Machine-learning estimates, not calculations

Within estimated r²SCAN+rVV10, Nb(111) on top of CuBSe2(101) (remark: this method failed a lab check: work of separation) is found to have a work of separation of 3 J/m².
NdZn(110) on top of Nb5Se4(110) was studied in estimated r²SCAN+rVV10, where its work of separation equals 1.64 J/m².
Within estimated r²SCAN+rVV10, Li(100) on top of Nb4N5(100) is found to have a work of separation of 2.54 J/m².
Within estimated r²SCAN+rVV10, Cu2WS4(001) on top of cubic GeTe(100) is found to have a work of separation of 0.26 J/m².
Pd(001)/B-terminated VB2(0001) was studied in estimated r²SCAN+rVV10 (remark: this method has passed no lab check, and failed one on pairs that react), where its work of separation equals 4.35 J/m².
I4/mcm RbN3(101) on P63mc AlN(10-10) was studied in estimated r²SCAN+rVV10, where its work of separation equals 0.93 J/m².
Within estimated r²SCAN+rVV10, Im-3m W(100) on Fm-3m CaTe(100) (remark: this method failed a lab check: work of separation) is found to have a work of separation of 1.78 J/m².
Within estimated r²SCAN+rVV10, Ta2Ni(110) on top of MgCN2(01-12) (remark: this method failed a lab check: work of separation) is found to have a work of separation of 1.81 J/m².
Within estimated r²SCAN+rVV10, Ca(001) on CoSi(110) (FeSi structure) (remark: this method has passed no lab check, and failed one on pairs that react) is found to have a work of separation of 2.28 J/m².
P6/mmm SrPd5(11-21) on P63/mmc Co(10-11) was studied in estimated r²SCAN+rVV10, where its work of separation equals 2.89 J/m².
Nd2O2Se(0001) on top of cubic ZrO2(111) was studied in estimated r²SCAN+rVV10, where its work of separation equals 1.64 J/m².
Within estimated r²SCAN+rVV10, Pm-3m HoHg(100) on I4/mcm Ta2B(001) is found to have a work of separation of 3.5 J/m².
Within estimated r²SCAN+rVV10, Ni3Si(111) on top of BaMoO3(111) is found to have a work of separation of 3.05 J/m².
Within estimated r²SCAN+rVV10, Im-3m Fe(100) on P-6m2 TaN(11-20) is found to have a work of separation of 4.2 J/m².
CuS2(110) on top of HfGeTe4(010) was studied in estimated r²SCAN+rVV10 (remark: this method failed a lab check: work of separation), where its work of separation equals 0.31 J/m².
PtSn(10-10) on top of MgV2O6(10-1) was studied in estimated r²SCAN+rVV10 (remark: this method failed a lab check: work of separation), where its work of separation equals 0.6 J/m².